Estimates, from a fitted model

ML-estimated fundamental band gap [electron-volts]:
BaBrI<sub>0.3</sub>F<sub>0.7</sub>: 5.91
FeGa<sub>4</sub>Se<sub>8</sub>Te: 1.74
NiGaS<sub>2</sub> (space group I-42d): 1.03
Cs<sub>2</sub>PbI<sub>5.89</sub>Br<sub>0.11</sub>: 1.65
PbZr<sub>0.44</sub>Ti<sub>0.56</sub>O<sub>3</sub>: 3.59
Ca<sub>5</sub>B<sub>8</sub>Pb<sub>3</sub>O<sub>23</sub>: 3.43
Tl<sub>4</sub>PtC<sub>3</sub>I<sub>6</sub>Cl<sub>9</sub>: 2.21
Ta<sub>1.7</sub>V<sub>0.3</sub>O<sub>5</sub>: 3.52
Li<sub>0.78</sub>Cs<sub>0.22</sub>ZnBO<sub>3</sub>: 3.88
Ba<sub>3</sub>Bi<sub>0.06</sub>Sb<sub>0.94</sub>N: 1.03
Na<sub>4</sub>Zr<sub>3</sub>Se<sub>14</sub>: 1.76
Ba<sub>2</sub>Tl<sub>2</sub>Mo<sub>4</sub>Te<sub>2</sub>O<sub>19</sub>: 3.02
Sr0.01Eu0.99LiSb (space group Pnma): 0.76
La<sub>3</sub>MoCl<sub>3</sub>O<sub>6</sub>: 3.36
Dy<sub>2</sub>O<sub>1.8</sub>S<sub>1.2</sub>: 4.23
PdSeO: 1.08
CuGaS<sub>1.3</sub>Se<sub>0.7</sub>: 2.15
CsZn4In4.25Sc0.75Te12: 1.52
ZrTa<sub>3</sub>Tl<sub>4</sub>AgS<sub>12</sub>: 1.27
LaPb<sub>5.95</sub>Ba<sub>0.05</sub>BrO<sub>7</sub>: 2.64
GaP<sub>0.2</sub>Sb<sub>0.8</sub>: 0.87
Rb<sub>2</sub>Sn<sub>2</sub>S<sub>5</sub> (space group C2/c): 2.40
Zn0.7Hg0.3S: 2.28
As<sub>2</sub>Si<sub>12</sub>Se<sub>2</sub>F<sub>21</sub>: 4.26
NaCuHf<sub>2</sub>F<sub>11</sub>: 4.31
Li<sub>2</sub>NiSn<sub>3</sub>O<sub>8</sub>: 3.36
Al<sub>3</sub>AsC<sub>3</sub>: 1.91
CaICl: 6.29
TbV2TmO8: 3.54
In<sub>3</sub>La<sub>0.5</sub>Nd<sub>0.5</sub>Br<sub>6</sub>: 2.25
Sn<sub>0.62</sub>Ge<sub>0.38</sub>Se: 0.95
LiZn₂AlCl₂O₃ (space group R32): 5.97